A machine-learned model estimated all of the following values to approximate the stated functional; they are not calculations or measurements. Some random noise has been added.

With exchange and correlation described by ML-predicted HSE06, the pair dissociation energy (energy needed to split the neutral pair into isolated neutral defects) for an interstitial Li atom in the first coordination shell of one Au atom in an interstitial position in SiGe is 0.8 eV.
Checked the ML-predicted HSE06 sequential binding energy (energy with which the preformed neutral cluster holds one further neutral interstitial) for the complex formed when one Ta atom in an interstitial position joins a cluster of two Bi substituted next to a vacancy in silicon and got 2.2 eV.
The ML-predicted HSE06 result for the binding energy (drop in energy from two distant neutral defects to one neutral pair) of the Fe_i defect immediately neighbouring one Pt atom in an interstitial position in SiGe, ordered as zinc blende (the real alloy is random) is 1.05 eV.
Evaluating the defect binding energy (pair and separate parts all uncharged, positive means bound) for SiGe (F-43m) with Ta at an interstitial site sitting right next to substitutional Na on the Si site with ML-predicted HSE06 gives 2.5 eV.
The ML-predicted HSE06 pairing energy (isolated neutral defects minus neutral pair, positive if bound) for the nearest-neighbour pair of the C interstitial and one B atom in an interstitial position in SiGe (F-43m) is 3.0 eV.
The ML-predicted HSE06 cluster binding energy (isolated neutral vacancy and dopants minus the neutral cluster) for the vacancy-dopant cluster InAl3V in Ge (Fd-3m) is 2.8 eV.
System: one S atom in an interstitial position bound to the vacancy-centred BV cluster in Si (remark: all defects neutral); functional: ML-predicted HSE06; binding energy of the added interstitial: 5.5 eV.
Within ML-predicted HSE06, the pair binding energy for a pair of adjacent defects in SiGe, ordered as zinc blende (the real alloy is random) comprising an interstitial Ni atom and a single Sn atom replacing Ge (remark: all defects neutral) comes to about 0.4 eV.
For the defect-defect binding energy of a defect pair in SiGe, ordered as zinc blende (the real alloy is random) with substitutional Ru on the Ge site next to the Mn_i defect (remark: all defects neutral), ML-predicted HSE06 yields 1.6 eV.
Our ML-predicted HSE06 estimate of the complex binding energy (sum of the two neutral formation energies minus that of the neutral pair) for an empty Ge lattice site paired with an extra Ni atom between lattice sites at nearest-neighbour distance in SiGe (F-43m) is 3.2 eV.
System: Ge containing the Ni_i defect attached to the Be4V complex (remark: all defects neutral); functional: ML-predicted HSE06; binding energy of the added interstitial: 1.5 eV.
Using ML-predicted HSE06, we find that the neutral-interstitial binding energy for a vacant site bordered by four Al in substitutional positions in germanium with a single Zr interstitial attached is 1.6 eV.
Density functional theory with ML-predicted HSE06 puts the incremental interstitial binding energy for interstitial Fe held at a complex of one vacancy and two Te on adjoining lattice sites in Ge (remark: all defects neutral) at 2.68 eV.
For an interstitial Co atom bound to the vacancy-dopant cluster P4V in Si (Fd-3m), we find the ML-predicted HSE06 interstitial trapping energy (energy before capture minus energy after, neutral charge states throughout) to be about 2.7 eV.
The predicted incremental interstitial binding energy for the complex formed when one vanadium atom in an interstitial position joins a vacancy with four In on neighbouring lattice sites in germanium (remark: all defects neutral), using ML-predicted HSE06, is 1.8 eV.
